Estimates for ideal, clean interfaces

At the surrogate r2SCAN+rVV10 level, the rhombohedral Ga2O3 (01-12)/MgF2 (110) interface shows a work of separation of 0.87 J/m².
At the surrogate r2SCAN+rVV10 level, Pm-3m Ti3AlN(110) on Fm-3m ThGe(100) shows a work of separation of 3 J/m².
At the surrogate r2SCAN+rVV10 level, the CuAl (11-2)/Sr3SnO (110) interface shows a work of separation of 1.29 J/m².
According to surrogate r2SCAN+rVV10, Fd-3m LaMg2(111) on R-3m Pt2Te3(0001) has a work of separation of 1.54 J/m².
At the surrogate r2SCAN+rVV10 level, I41/amd Mo2N(100) on Im-3m K(110) shows a work of separation of 0.87 J/m².
At the surrogate r2SCAN+rVV10 level, Y (0001) bonded to scheelite-structured BaWO4 (001) (remark: this method failed a lab check: a work of adhesion's change between two substrates) shows a work of separation of 1.28 J/m².
At the surrogate r2SCAN+rVV10 level, the PtGe2 (101)/Fe (100) interface shows a work of separation of 3.45 J/m².
According to surrogate r2SCAN+rVV10, the Ru (10-11)/ZrSi2 (021) interface has a work of separation of 4.91 J/m².
At the surrogate r2SCAN+rVV10 level, the β-Co (100)/TaSb2 (20-1) interface shows a work of separation of 2.54 J/m².
At the surrogate r2SCAN+rVV10 level, Ir (001) bonded to ilmenite-structured ZnTiO3 (0001) (remark: this method failed a lab check: a work of adhesion's change between two substrates) shows a work of separation of 1.32 J/m².
At the surrogate r2SCAN+rVV10 level, Imma BaAg2(121) on Pmmn TaNi3(010) shows a work of separation of 2.63 J/m².
According to surrogate r2SCAN+rVV10, the Ag2ZnSnS4 (001)/SmSI (0001) interface has a work of separation of 0.31 J/m².
According to surrogate r2SCAN+rVV10, the β-Co (111)/Cu2O (110) interface (remark: this method failed a lab check: work of separation) has a work of separation of 2.26 J/m².
According to surrogate r2SCAN+rVV10, the Ti2AlN (10-10)/CaBr2 (010) interface (remark: this method failed a lab check: work of separation) has a work of separation of 0.46 J/m².
At the surrogate r2SCAN+rVV10 level, the CuAl2 (211)/HfB2 (0001) interface shows a work of separation of 4.19 J/m².
At the surrogate r2SCAN+rVV10 level, P63/mmc Ti2AlC(0001) on Cmcm ScSi(001) shows a work of separation of 3.2 J/m².
According to surrogate r2SCAN+rVV10, Sr (001) bonded to Ti-terminated 312 MAX-structured Ti3SiC2 (0001) (remark: this method has passed no lab check, and failed one on pairs that react) has a work of separation of 1.58 J/m².
At the surrogate r2SCAN+rVV10 level, the cubic TaN (100)/Ba2PdF6 (100) interface (remark: this method failed a lab check: work of separation) shows a work of separation of 1.64 J/m².
According to surrogate r2SCAN+rVV10, the PdCu3 (100)/BaAg5 (11-21) interface has a work of separation of 2.44 J/m².
According to surrogate r2SCAN+rVV10, the CsH (110)/CaO2 (001) interface has a work of separation of 0.48 J/m².
According to surrogate r2SCAN+rVV10, Fm-3m Au(110) on Ibam V6Si5(010) has a work of separation of 3.47 J/m².
According to surrogate r2SCAN+rVV10, Fm-3m ThO2(111) on Fm-3m AgBr(100) has a work of separation of 0.54 J/m².
According to surrogate r2SCAN+rVV10, the CoSi (111)/SrSn2As2 (0001) interface has a work of separation of 1.64 J/m².
According to surrogate r2SCAN+rVV10, the CrO2 (100)/OsAl2 (001) interface (remark: this method failed a lab check: work of separation) has a work of separation of 2.91 J/m².